Calculated results with some random noise added

At the approximate HSE06 level, the Al_Si-Al_Si pair in diamond cubic Si (Fd-3m) shows a binding energy (positive if they attract) (Al_Si(-1) + Al_Si(-1) → Al_Si–Al_Si(-2)) of -0.62 eV.
According to approximate HSE06, C on Si's site next to P on Si's site in α-quartz SiO2 has a fixed-charge binding energy (q = +1) of 0.48 eV.
At the approximate HSE06 level, the Y-on-Al substitution next to Hf occupying one Al site in wurtzite AlN (P63mc) shows a binding energy for all-neutral constituents of 0.49 eV.
At the approximate HSE06 level, substitutional S on the O sublattice next to Zr on the Ga site in β-Ga2O3 shows a binding energy (positive if they attract) (S_O(+2) + Zr_Ga(+1) → S_O–Zr_Ga(+3)) of -1.3 eV.
According to approximate HSE06, the Al_Hf-F_O complex in monoclinic HfO2 (remark: the host may rearrange around Al_Hf–F_O(+2); the host may rearrange around Al_Hf(+1)) has a binding energy associated with Al_Hf(+1) + F_O(+1) → Al_Hf–F_O(+2) of -0.13 eV.
At the approximate HSE06 level, the As_Si-B_Si pair in 4H-SiC shows a binding energy (positive if they attract) (between neutral defects) of 3.7 eV.
At the approximate HSE06 level, Sb on Ge's site next to a vacancy of Ge in rutile GeO2 (remark: the host may rearrange around Sb_Ge–v_Ge(0); the host may rearrange around v_Ge(-1); v_Ge can rearrange into a lower defect) shows a binding energy for Sb_Ge(+1) + v_Ge(-1) → Sb_Ge–v_Ge(0) of 1.5 eV.
At the approximate HSE06 level, a complex of Ta in place of one Hf atom and an extra, interstitial O atom in Hf0.5Zr0.5O2 in hafnia's polar orthorhombic form, with Hf and Zr in alternate (001) planes (remark: the host may rearrange around Ta_Hf–O_i(+3); the host may rearrange around O_i(+2)) shows a binding energy (positive if they attract) (Ta_Hf(+1) + O_i(+2) → Ta_Hf–O_i(+3)) of -0.18 eV.
At the approximate HSE06 level, F substituting for O as a nearest neighbour of a single Si atom replacing In in c-In2O3 shows a stabilization energy of the pair in F_O(+1) + Si_In(+1) → F_O–Si_In(+2) of 0.24 eV.